Rough figures, taken from calculations and perturbed at random

[approximate DFT-HSE06] hafnium zirconium oxide (HfZrO4) in Pc, lanthanum–silicon defect pair (La(Zr)–Si(Hf)), modeled as an ordered alloy: pair binding energy (energy released on pairing) for La(Zr)⁻¹ + Si(Hf)⁰ ⇌ (La(Zr)–Si(Hf))⁻¹ = 0.66 eV